Estimates from a network trained on simulations (not calculations)

compound & symmetry & method & DOS(E$_F$) [per eV per atom] \\
\hline
Mo2SnP & Pmmn & ML-r2SCAN & 0.558 \\
HfPd$_2$Ag$_2$ & Cmmm, #65 & ML-r2SCAN & 0.340 \\
hexagonal IrCuCoGa3Hf3 & P-62m, no. 189 & ML-r2SCAN & 0.201 \\
TaRhZn2 & Pmmn & ML-r2SCAN & 0.291 \\
VCu5 & C2/m & ML-r2SCAN & 0.474 \\
SiNi14Rh & Amm2 & ML-r2SCAN & 1.11 \\
Ti$_2$NiNb$_5$ & Amm2, #38 & ML-r2SCAN & 1.18 \\
Zr$_{14}$Ti$_9$Cu$_{14}$W & P4/mbm, #127 & ML-r2SCAN & 0.84 \\